ML estimates for possibly hypothetical materials (not first-principles results).

formula; symmetry; method; result
Ca2ZrMn4Ni12Ge2Pt2; I4mm; ML-r2SCAN; plasma frequency 2.87 eV
BiInPd5; P4/mmm; ML-r2SCAN; plasma frequency 3.88 eV
Y4PSe2; R-3m; ML-r2SCAN; plasma frequency 2.41 eV
InPdY4; F-43m; ML-r2SCAN; plasma frequency 1.38 eV
LaN2Rh; Cc; ML-r2SCAN; plasma frequency 1.47 eV
B18IrVZr2; P42/mmc; ML-r2SCAN; plasma frequency 3.29 eV
In2Po3Sb3Sc5; I4/mcm; ML-r2SCAN; plasma energy ħω_p (r2SCAN) 1.90 eV
Fe2MgRu3; Cmmm; ML-r2SCAN; plasma frequency 3.35 eV
Co9HfSe3Sn4Zr; P4mm; ML-r2SCAN; plasma frequency 2.44 eV
Ag2In4Y; I4/mmm; ML-r2SCAN; plasma frequency 5.04 eV
FeGeHf; I4/mmm; ML-r2SCAN; plasma frequency 3.63 eV
Zn5NiW3Au7; I4/mmm; ML-r2SCAN; plasma frequency 5.14 eV
HfMnPt2Sn4; P4mm; ML-r2SCAN; plasma frequency 3.49 eV
MoO12Re4W; P42/mnm; ML-r2SCAN; plasma frequency 1.94 eV
Ni2Se; P4/nmm; ML-r2SCAN, from the Fermi surface; direction-averaged plasma frequency 3.93 eV
Ga4Ir2La3; C2/m; ML-r2SCAN; plasma frequency 2.88 eV
As4Hg3P6S4Y8; P-3m1; ML-r2SCAN+rVV10; plasma frequency 2.27 eV
Mg5Zr2GaSb5; I-4m2; ML-r2SCAN; plasma frequency 2.50 eV
Cr3MnPa2S9Y; Imma; ML-r2SCAN; plasma frequency 1.17 eV
C3GeHf3In4; Cm; ML-r2SCAN; plasma frequency 4.45 eV
Au2Mg8Sn; Immm; ML-r2SCAN; plasma frequency 4.98 eV
AuCu2Ni3; Cmmm; ML-r2SCAN; plasma frequency 5.16 eV
Al9Ir2Y; I41/amd; ML-r2SCAN; plasma frequency 2.52 eV
Cu3GaSn4; Cmmm; ML-r2SCAN; plasma frequency 7.27 eV
Al7V4Fe4Cu; P4mm; ML-r2SCAN; plasma frequency 2.34 eV
C10CaFe2; Cmcm; ML-r2SCAN; plasma frequency 1.96 eV
AsPSc2; R3m; ML-r2SCAN; plasma frequency 2.23 eV
BaCoNi2Se4; Ama2; ML-r2SCAN; plasma frequency 1.37 eV
AgCu5Zn2; Pbam; ML-r2SCAN; plasma frequency 8.10 eV
Cu11Mg2Mn2Sc2; Ibam; ML-r2SCAN; plasma frequency 3.18 eV
CHf2Sn; R3m; ML-r2SCAN; plasma energy ħω_p (r2SCAN) 5.20 eV
Hg2PtBr4Cl; I-42m; ML-r2SCAN+rVV10; plasma frequency 2.03 eV